# Learned estimates of DFT results for materials that may not exist (not simulated directly)

formula & space group & functional & G [GPa] \\
\hline
SrPdGaSb2 & P2/m & ML-r²SCAN & 20.6 \\
CMg$_7$Si$_8$ & No. 6 & ML-r²SCAN & 38.7 \\
CsPaO3 & R-3c & ML-r2SCAN+rVV10 & 53 \\
Na2Lu4Hf9ON16 & Cm & ML-r²SCAN & 116 \\
Ga$_2$SiS & No. 115 & ML-GGA-PBEsol & 37.9 \\
In$_2$Ca$_3$P$_4$ & No. 15 & ML-r2SCAN+rVV10 & 30.5 \\
Mn$_2$SiTe$_4$ & No. 4 & ML-r2SCAN+rVV10 & 14.5 \\
AlAg$_2$BS$_4$ & No. 82 & ML-r²SCAN & 22.8 \\
In$_2$PbCu$_2$S$_5$ & No. 11 & ML-r²SCAN & 29.1 \\
Ir$_4$Ca$_2$Ge$_3$Sb & No. 115 & ML-r²SCAN & 42.4 \\
Cr$_9$Si$_2$O$_{18}$C$_2$Cl$_6$B & No. 143 & ML-r2SCAN+U+rVV10 & 17.3 \\
Ba$_8$Cd$_2$AsIr$_2$W$_4$ & No. 216 & ML-r²SCAN & 15.5 \\
Ni$_3$GaBe$_3$MnMg$_3$ & No. 11 & ML-r²SCAN & 57 \\
PdPoAl$_3$ & No. 107 & ML-r²SCAN & 28.0 \\
In$_2$Tm$_4$Ge$_4$Te$_3$ & No. 160 & ML-r2SCAN+rVV10 & 33.4 \\
La2Ni4GaAl & P-31m & ML-r²SCAN & 30.4 \\